Neural-network predictions (not simulated directly).

rhombohedral YOF in R-3m, rhombohedral, Te_{F}, at the chemical potential limit most favorable to the defect
functional: ML-r²SCAN with HSE06 band edges
remark: further charges may be stable
E_form at the VBM (q = +1): 1.42 eV

MnIrSn in Cmcm
functional: ML-DFT-r2SCAN
C66: 61.3 GPa

monoclinic C17H15FO2 in P21, monoclinic
functional: ML-r²SCAN+rVV10 shifted to the HSE06 gap
Δn(λ → ∞): 0.220

rhombohedral Sc3Ag3TeS8 in R-3m, rhombohedral
functional: ML-r²SCAN + spin-orbit coupling
valence-band spin splitting Δv: 0.00 meV